formula & theory & remark & hole barrier from the first layer into the second [eV] \\
\hline
La$_{0.5}$Y$_{0.5}$InO$_{3}$/KTaO$_{3}$ heterostructure on a (001) LaAlO$_{3}$ substrate & an ML model of a dielectric-dependent hybrid+SOC & this method failed a lab check & 0.52 \\
β-Al$_{0.75}$In$_{0.25}$GaO$_{3}$/β-Al$_{0.75}$In$_{0.5}$Ga$_{0.75}$O$_{3}$ heterostructure on a (001) β-Al$_{1.25}$In$_{0.25}$Ga$_{0.5}$O$_{3}$ substrate & an ML model of a dielectric-dependent hybrid+SOC & this method failed a lab check & -0.17 \\
β-Al0.25In0.25Ga1.5O3/β-Al0.5Ga1.5O3 on β-In0.25Ga1.75O3(−201) & an ML model of a dielectric-dependent hybrid+SOC & this method failed a lab check & 0.06 \\
β-Al0.25In0.5Ga1.25O3/β-In0.25Ga1.75O3 on β-Ga2O3(−201) & an ML model of a dielectric-dependent hybrid+SOC & this method failed a lab check & 0.23 \\
KNbO$_{3}$/KTa$_{0.25}$Nb$_{0.75}$O$_{3}$ heterostructure on a (001) K$_{0.5}$Na$_{0.5}$NbO$_{3}$ substrate & an ML model of a dielectric-dependent hybrid+SOC & this method failed a lab check & 0.05 \\
β-Al$_{0.75}$In$_{0.5}$Ga$_{0.75}$O$_{3}$/β-Al$_{1.25}$In$_{0.5}$Ga$_{0.25}$O$_{3}$ heterostructure on a (010) β-Al$_{0.5}$In$_{0.25}$Ga$_{1.25}$O$_{3}$ substrate & an ML model of a dielectric-dependent hybrid+SOC & this method failed a lab check & 0.19 \\
K$_{0.5}$Na$_{0.5}$Ta$_{0.5}$Nb$_{0.5}$O$_{3}$/La$_{0.5}$Y$_{0.5}$ScO$_{3}$ heterostructure on a (001) LaGaO$_{3}$ substrate & an ML model of a dielectric-dependent hybrid+SOC & this method failed a lab check & -0.16 \\
PbHf$_{0.75}$Ti$_{0.25}$O$_{3}$/LaAl$_{0.25}$Sc$_{0.75}$O$_{3}$ heterostructure on a (001) SrZr$_{0.5}$Ti$_{0.5}$O$_{3}$ substrate & an ML model of a dielectric-dependent hybrid+SOC & this method failed a lab check & 0.91 \\